Surrogate-model predictions for known or invented materials

[ML-DFT-r2SCAN] hexagonal Hf4SiP2S in P-6m2: cohesion energy calculated with SO coupling = 6.13 eV per atom
[ML-DFT-r2SCAN] tetragonal HfTa2Bi3 in P4/mmm: cohesion energy calculated with SO coupling = 4.39 eV per atom
[ML-DFT-r2SCAN] U4IrB3 in P63/mmc: cohesion energy calculated with SO coupling = 6.16 eV per atom
[ML-r2SCAN+rVV10] monoclinic Cd2PTe5 in Cm: cohesion energy calculated with SO coupling = 2.29 eV per atom